{"compound": "orthorhombic aluminum molybdate", "system": "B_O", "method": "ML-HSE06", "remark": "further charges may be stable", "(-/0) thermodynamic transition level above the valence band edge [eV]": 4.03}
{"compound": "dicalcium stannide (Ca2Sn)", "space_group": "Pnma", "system": "V_Ca", "method": "ML-r2SCAN with HSE06 band edges", "remark": "further charges may be stable", "(-/0) thermodynamic transition level above the valence band edge [eV]": 0.00}
{"compound": "yttrium oxysulphide (Y2O2S)", "space_group": "P-3m1", "system": "N_O", "method": "ML-r2SCAN with HSE06 band edges", "remark": "further charges may be stable", "(-/0) thermodynamic transition level above the valence band edge [eV]": 1.13}
{"compound": "PuAc3Na4S8", "space_group": "R-3m", "system": "V_Ac", "method": "ML-HSE06", "remark": "further charges may be stable", "(-/0) thermodynamic transition level above the valence band edge [eV]": 0.73}
{"compound": "Ti4SrO9", "space_group": "Pmmn", "system": "In_Ti", "method": "ML-DD-RSH-CAM", "remark": "further charges may be stable", "(-/0) thermodynamic transition level above the valence band edge [eV]": 2.00}
{"compound": "Cu2B2SeS3", "space_group": "C2", "system": "Be_B", "method": "ML-r2SCAN with HSE06 band edges", "remark": "further charges may be stable", "(-/0) thermodynamic transition level above the valence band edge [eV]": 0.08}
{"compound": "wurtz-stannite GaCd2AgS4", "system": "Ca_Ga", "method": "ML-r2SCAN with HSE06 band edges", "remark": "further charges may be stable", "(-/0) thermodynamic transition level above the valence band edge [eV]": 0.50}
{"compound": "Li7AsO2", "space_group": "Pnma", "system": "Tl_As", "method": "ML-HSE06", "remark": "further charges may be stable", "(-/0) thermodynamic transition level above the valence band edge [eV]": 1.39}
{"compound": "TiMg3CaN4", "space_group": "Cm", "system": "Nb_Ti", "method": "ML-HSE06", "remark": "further charges may be stable", "(-/0) thermodynamic transition level above the valence band edge [eV]": 3.38}
{"compound": "molybdenum diselenide (MoSe2)", "space_group": "R3m", "system": "As_Se", "method": "ML-HSE06", "remark": "further charges may be stable", "(-/0) thermodynamic transition level above the valence band edge [eV]": 0.05}
{"compound": "Sr2YZn2InTe7", "space_group": "P213", "system": "Y vacancy", "method": "ML-r2SCAN+rVV10 with HSE06 band edges", "remark": "further charges may be stable", "(-/0) thermodynamic transition level above the valence band edge [eV]": 0.54}
{"compound": "RbZn2HP2O8", "space_group": "P-1", "system": "Li_Zn", "method": "ML-r2SCAN with HSE06 band edges", "remark": "further charges may be stable", "(-/0) thermodynamic transition level above the valence band edge [eV]": 2.01}
{"compound": "CdBiAsO5", "space_group": "P21/c", "system": "N_O", "method": "ML-HSE06", "remark": "further charges may be stable", "(-/0) thermodynamic transition level above the valence band edge [eV]": 1.67}
{"compound": "Au2ZnF8", "space_group": "P21/c", "system": "In_F", "method": "ML-HSE06", "remark": "further charges may be stable", "(-/0) thermodynamic transition level above the valence band edge [eV]": 3.60}
{"compound": "Sr(NO3)2", "space_group": "P21/c", "system": "Cl on O's site", "method": "ML-DD-RSH-CAM", "remark": "further charges may be stable", "(-/0) thermodynamic transition level above the valence band edge [eV]": 5.17}
{"compound": "Al3Sb7PbO23", "space_group": "P21/m", "system": "Bi_Pb", "method": "ML-r2SCAN with HSE06 band edges", "remark": "further charges may be stable", "(-/0) thermodynamic transition level above the valence band edge [eV]": 3.38}
{"compound": "RhSbSe", "space_group": "P213", "system": "V_Se", "method": "ML-r2SCAN with HSE06 band edges", "remark": "further charges may be stable", "(-/0) thermodynamic transition level above the valence band edge [eV]": 1.07}
{"compound": "Zn2TeSe", "space_group": "P-4m2", "system": "Ni_Zn", "method": "ML-HSE06", "remark": "further charges may be stable", "(-/0) thermodynamic transition level above the valence band edge [eV]": 1.34}
{"compound": "PbBa4O6", "space_group": "R-3m", "system": "H_i", "method": "ML-r2SCAN with HSE06 band edges", "remark": "further charges may be stable", "(-/0) thermodynamic transition level above the valence band edge [eV]": 2.65}
{"compound": "strontium dialuminate (SrAl4O7)", "space_group": "C2/c", "system": "Li_Sr", "method": "ML-HSE06", "remark": "further charges may be stable", "(-/0) thermodynamic transition level above the valence band edge [eV]": 0.72}
{"compound": "MgCu2SiS4", "space_group": "Pmn21", "system": "Sn_Si", "method": "ML-r2SCAN with HSE06 band edges", "remark": "further charges may be stable", "(-/0) thermodynamic transition level above the valence band edge [eV]": 2.25}
{"compound": "NiScSb", "space_group": "F-43m", "system": "H_i", "method": "ML-HSE06", "remark": "further charges may be stable", "(-/0) thermodynamic transition level above the valence band edge [eV]": 0.28}
{"compound": "Li2Tl2US4", "space_group": "C2/m", "system": "U vacancy", "method": "ML-HSE06", "remark": "further charges may be stable", "(-/0) thermodynamic transition level above the valence band edge [eV]": 0.66}
{"compound": "Ba3As2Se8", "space_group": "P21/c", "system": "Na on Ba's site", "method": "ML-r2SCAN+rVV10 with HSE06 band edges", "remark": "further charges may be stable", "(-/0) thermodynamic transition level above the valence band edge [eV]": 0.25}